Estimates for ideal, clean interfaces

Mo₅Si₃(100) [I4/mcm] on a PdCoO₂(0001) [R-3m] substrate; ML-estimated r2SCAN+rVV10; work of separation: 5.29 J/m²
Ni₃Sn₄(100) [C2/m] on a GaN(11-20) [P6₃mc] substrate; ML-estimated r2SCAN+rVV10 (remark: this method failed a lab check: work of separation); work of separation: 1.86 J/m²
CaO₂(001) [I4/mmm] on a WS₂(0001) [P6₃/mmc] substrate; ML-estimated r2SCAN+rVV10; work of separation: 0.36 J/m²
CuInTe₂(001) [I-42d] on a MgF₂(100) [P4₂/mnm] substrate; ML-estimated r2SCAN+rVV10; work of separation: 0.26 J/m²